Rough figures, taken from calculations and perturbed at random.

System: the ($\mathrm{Ca_{Al}}$–$\mathrm{Ga_{Al}}$) defect complex in AlN; functional: approximate DFT-r2SCAN; (0/+) level relative to the valence band maximum: about -0.1 eV.
Next is the ($\mathrm{C_{O}}$–$\mathrm{Mg_{Hf}}$) defect complex in o-HfO$_2$ (Pca2$_1$, no. 29), where approximate DFT-r2SCAN puts the (+/2+) level relative to the valence band maximum at about 2.66 eV.
For the ($\mathrm{S_{O}}$–$\mathrm{Ti_{Hf}}$) defect complex in monoclinic HfO$_2$ (P2$_1$/c, no. 14), the acceptor ionization energy (-/0) expected from approximate DFT-r2SCAN is 3.52 eV.
The acceptor ionization energy (-/0) obtained with approximate DFT-HSE06 for the ($\mathrm{Pd_{Si}}$–$\mathrm{H_{i}}$) defect complex in Si is about 0.19 eV.
Next is Al on Zr's site next to Sr on Hf's site in HfZrO4 (Pc, an ordered alloy) (remark: the host may rearrange around Al_Zr–Sr_Hf(-1)), where approximate DFT-r2SCAN puts the (3-/-) level relative to the valence band maximum at 0.71 eV.
Result for the ($\mathrm{Sc_{Al}}$–$\mathrm{V_{Al}}$) defect complex in AlN (remark: Sc_Al–v_Al can rearrange into a lower defect), approximate DFT-HSE06 level, acceptor ionization energy (-/0): 1.89 eV.
The approximate DFT-r2SCAN result for the (2+/3+) level relative to the valence band maximum of the ($\mathrm{P_{C}}$–$\mathrm{S_{C}}$) defect complex in cubic C (Fd$\bar{3}$m, no. 227) (remark: P_C–S_C(+3) may not be converged) is about 0.42 eV.
The approximate PBE0 data give the acceptor ionization energy (-/0) for interstitial F in bixbyite In2O3 (Ia-3) (remark: F_i can rearrange into a lower defect) as about 1.09 eV.
In the approximate DFT-HSE06 description of the ($\mathrm{F_{O}}$–$\mathrm{F_{O}}$) defect complex in C-type Y$_2$O$_3$, the acceptor ionization energy (-/0) is 5.08 eV.
